Compound; Symmetry; System; Functional; Remark; Result
Al0.75Ga0.25As0.1875Sb0.8125/InN on AlP0.125Sb0.875(001); -; -; ML-HSE06 + spin-orbit coupling; this method failed a lab check; hole barrier from the first layer into the second 0.44 eV
TaThAu4; I422; -; ML-r²SCAN; -; formation energy -0.39 eV per atom
a-Fe79Co15B6 (at.%); -; -; ML-r²SCAN; a learned potential made the glass; formation energy 0.09 eV/atom
Cs9K6Al3In2S15; P2_1; -; ML-r²SCAN+rVV10; -; bulk modulus 21.3 GPa
Mo; Im-3m; dilute Ni solute; ML-r²SCAN; -; heat of solution from its element 0.87 eV
NaSnBrCl4; Pnma; -; ML-HSEsol; -; electronic permittivity 2.76
Mg(0001)/quartz-type SiO2(0001) stack; -; -; ML-r²SCAN+rVV10 with HSE06 band edges; -; electron barrier 1.93 eV
CuHgCdInTe4; P-1; -; ML-r²SCAN; -; shear modulus 15.8 GPa